Values estimated by a neural network for possibly hypothetical materials

(001)-oriented Ru$_5$InGe$_2$ surface in I4/mcm, no. 140 by ML-RPBE -> DFT (RPBE) adsorption energy for O* 0.47 eV
NaLa3O4 in Pm-3m, (210) surface by ML-r2SCAN -> E$_{ads}$ of OH (r2SCAN) -2.34 eV
La2CuAu4Ga3 in P-4m2, (110) surface by an ML model of the study of adsorption in HSE06+D4 (starting from r²SCAN's structures) -> HSE06-D4 E$_{ad}$ of S -2.25 eV
(001)-oriented In$_2$SbSi$_2$P surface in I4/m, no. 87 by an ML model of the study of adsorption in HSE06+D4 (starting from r²SCAN+rVV10's structures) -> HSE06-D4 E$_{ad}$ of O 0.28 eV
(017)-oriented YMg$_6$Cu$_6$ surface in Immm, no. 71 by ML-RPBE -> DFT (RPBE) adsorption energy for C* 2.40 eV
(10-12)-oriented HfZrP$_2$O surface in P6$_3$/mmc, no. 194 by an ML model of the study of adsorption in HSE06+D4 (starting from r²SCAN's structures) -> HSE06-D4 E$_{ad}$ of S -1.78 eV
(001)-oriented Ti$_3$V$_2$N$_6$ surface in Cmcm, no. 63 by ML-RPBE -> DFT (RPBE) adsorption energy for H* -0.35 eV
Nb2PtSe6 in P-3m1, (0001) surface by an ML model of the study of adsorption in HSE06 (starting from r²SCAN's structures) -> hydrogen adsorption energy calculated with the HSE06 hybrid functional 0.29 eV
(001)-oriented La$_2$Al$_3$SiRh$_3$ surface in C2, no. 5 by an ML model of the study of adsorption in HSE06+D4 (starting from r²SCAN's structures) -> energy of adsorption of CO from the D4-corrected HSE06 hybrid functional -1.85 eV
Th5PtS4 in I4/mmm, (001) surface by an ML model of the study of adsorption in HSE06 (starting from r²SCAN+rVV10's structures) -> sulfur adsorption energy calculated with the HSE06 hybrid functional -2.14 eV
Bi$_2$(MoO$_3$)$_2$(MoO$_4$) in C2/c, no. 15, (110)-oriented surface by ML-RPBE -> COOH adsorption energy (RPBE) -0.42 eV
FeRu6Ag3 in P21/m, (012) surface by an ML model of the study of adsorption in HSE06 (starting from r²SCAN's structures) -> sulfur adsorption energy calculated with the HSE06 hybrid functional -2.18 eV
(010)-oriented Ru$_7$TiO$_{16}$ surface in Immm, no. 71 by ML-RPBE -> DFT (RPBE) adsorption energy for H* -0.89 eV
(110)-oriented YAlW surface in F-43m, no. 216 by ML-RPBE -> DFT (RPBE) adsorption energy for H* -0.82 eV
(21-32)-oriented LaPd$_6$Si$_4$ surface in P-6m2, no. 187 by ML-r2SCAN -> hydrogen adsorption energy calculated with the r²SCAN functional -0.51 eV
Ba4Zr3O10 in I4/mmm, (110) surface by an ML model of the study of adsorption in HSE06+D4 (starting from r²SCAN's structures) -> HSE06-D4 E$_{ad}$ of F -0.06 eV
(101)-oriented DyPdGe surface in Pnma, no. 62 by ML-r2SCAN -> E$_{ads}$ of NH$_3$ (r2SCAN) -1.02 eV
(110)-oriented IrCu$_3$ surface in Pm-3m, no. 221 by ML-RPBE -> DFT (RPBE) adsorption energy for H* -0.44 eV
(211)-oriented Y$_2$PtNi surface in P4/mmm, no. 123 by ML-RPBE -> DFT (RPBE) adsorption energy for H* -0.59 eV
V2HfTaC4 in P4/mmm, (001) surface by ML-RPBE -> CO adsorption energy (RPBE) -0.73 eV
(100)-oriented K$_2$In$_2$As$_3$ surface in C2/m, no. 12 by an ML model of the study of adsorption in HSE06+D4 (starting from r²SCAN+rVV10's structures) -> HSE06-D4 E$_{ad}$ of S -0.66 eV
(001)-oriented La$_2$Rh$_5$B$_4$ surface in Fmmm, no. 69 by an ML model of the study of adsorption in HSE06+D4 (starting from r²SCAN's structures) -> HSE06-D4 E$_{ad}$ of H -1.08 eV
(120)-oriented Mg$_9$O$_{10}$ surface in P4$_2$/m, no. 84 by an ML model of the study of adsorption in HSE06+D4 (starting from r²SCAN+rVV10's structures) -> energy of adsorption of CO from the D4-corrected HSE06 hybrid functional -0.90 eV
(103)-oriented Sc$_5$AgZn$_4$ surface in P4/mmm, no. 123 by ML-r2SCAN -> sulfur adsorption energy calculated with the r²SCAN functional -3.55 eV